Estimated by a model fitted to DFT

tetragonal WSi2 (001)/cubic ZrRu (110)
functional: ML-estimated r2SCAN+rVV10
work of separation: 4.6 J/m²

monoclinic TaSb2 (001)/tetragonal AlInAs2 (112) [zincblende (110)]
functional: ML-estimated r2SCAN+rVV10
remark: this method failed a lab check: work of separation
work of separation: 1.7 J/m²

Ce (111) bonded to TiC (001)
functional: ML-estimated r2SCAN+rVV10
remark: this method has passed no lab check, and failed one on pairs that react
work of separation: 2.6 J/m²

cubic YH2 (111)/tetragonal AgGaS2 (110)
functional: ML-estimated r2SCAN+rVV10
remark: this method failed a lab check: work of separation
work of separation: 1.4 J/m²

orthorhombic RuB2 (110)/cubic ScPtSb (110)
functional: ML-estimated r2SCAN+rVV10
remark: this method failed a lab check: work of separation
work of separation: 2.5 J/m²

D8m V5Si3 (110)/tetragonal ZnSnP2 (110)
functional: ML-estimated r2SCAN+rVV10
remark: this method failed a lab check: work of separation
work of separation: 3.1 J/m²

hexagonal Pt2Si3 (10-10)/cubic Laves phase ZrW2 (100)
functional: ML-estimated r2SCAN+rVV10
work of separation: 4.8 J/m²

I4/mmm TiH2(101) on P63/mmc Ta2AlC(0001)
functional: ML-estimated r2SCAN+rVV10
work of separation: 4.5 J/m²

orthorhombic BaPdS2 (010)/hexagonal WSe2 (0001)
functional: ML-estimated r2SCAN+rVV10
work of separation: 0.4 J/m²

hexagonal CdS (11-20)/cubic RuGe (100)
functional: ML-estimated r2SCAN+rVV10
work of separation: 1.4 J/m²

P4/mmm FePt(100) on P63/mmc Ti2InN(10-10)
functional: ML-estimated r2SCAN+rVV10
work of separation: 2.9 J/m²

SiO2 (100) (P4_12_12)/cubic K2SnCl6 (110)
functional: ML-estimated r2SCAN+rVV10
work of separation: 1.2 J/m²

Pm-3m YPt3(100) on Pm-3m CuAu3(111)
functional: ML-estimated r2SCAN+rVV10
work of separation: 3 J/m²

cubic CoAl (100)/sulvanite-type Cu3VSe4 (100)
functional: ML-estimated r2SCAN+rVV10
remark: this method failed a lab check: work of separation
work of separation: 2.8 J/m²

cubic Fe (111)/tetragonal SrGa4 (101)
functional: ML-estimated r2SCAN+rVV10
work of separation: 3 J/m²

rock-salt InTe (111)/wurtz-stannite Cu2HgSiS4 (010)
functional: ML-estimated r2SCAN+rVV10
remark: this method failed a lab check: work of separation
work of separation: 0.4 J/m²